Machine-learning estimates, not calculations

## MoS2(0001) [P6_3/mmc]/Li3P(10-10) [P6_3/mmc]
ML-predicted r²SCAN+rVV10 results
work of separation: 0.33 J/m²

## PdTe(10-11) [P6_3/mmc]/Cu(111) [Fm-3m]
ML-predicted r²SCAN+rVV10 results
work of separation: 1.86 J/m²

## Pt2Ge(11-21) [P-62m]/ZrSi(001) [Cmcm]
ML-predicted r²SCAN+rVV10 results
work of separation: 3.65 J/m²

## Pt2Si3(0001) [P6_3/mmc]/Ba2NF(01-12) [R-3m]
ML-predicted r²SCAN+rVV10 results
remark: this method failed a lab check: work of separation
work of separation: 0.91 J/m²

## TaB2(0001) [P6/mmm]/LiPd(10-11) [P-6m2]
ML-predicted r²SCAN+rVV10 results
work of separation: 3.49 J/m²

## P-3m1 Ta2C(01-11) on R-3m LiRhO2(10-14)
ML-predicted r²SCAN+rVV10 results
remark: this method failed a lab check: work of separation
work of separation: 4.22 J/m²

## Co2B(110) [I4/mcm]/PtSi(101) [Pnma]
ML-predicted r²SCAN+rVV10 results
work of separation: 4.03 J/m²

## K2PtS2(011) [Immm]/CaS(100) [Fm-3m]
ML-predicted r²SCAN+rVV10 results
work of separation: 0.33 J/m²

## CoSi2(111) (fluorite structure) covered by Rh(111)
ML-predicted r²SCAN+rVV10 results
remark: this method has passed no lab check, and failed one on pairs that react
work of separation: 4.66 J/m²

## TiAl3(112) [I4/mmm]/ScSb(100) [Fm-3m]
ML-predicted r²SCAN+rVV10 results
work of separation: 1.61 J/m²

## Pm-3n Nb3Ge(100) on P21/m PbTi3O7(100)
ML-predicted r²SCAN+rVV10 results
remark: this method failed a lab check: work of separation
work of separation: 2.11 J/m²

## TaNi2(110) [I4/mmm]/RbYS2(10-14) [R-3m]
ML-predicted r²SCAN+rVV10 results
remark: this method failed a lab check: work of separation
work of separation: 1.29 J/m²

## YRh2(100) [Fd-3m]/WB2(0001) [P6_3/mmc]
ML-predicted r²SCAN+rVV10 results
work of separation: 4.5 J/m²

## TaO2(100) [P4_2/mnm]/CuAu(001) [P4/mmm]
ML-predicted r²SCAN+rVV10 results
work of separation: 1.69 J/m²

## Pm-3m CuAu3(100) on R-3m LaCuO2(01-12)
ML-predicted r²SCAN+rVV10 results
remark: this method failed a lab check: work of separation
work of separation: 1.22 J/m²

## Na2HgO2(110) [I4/mmm]/AlO2H(100) [Pnma]
ML-predicted r²SCAN+rVV10 results
work of separation: 0.56 J/m²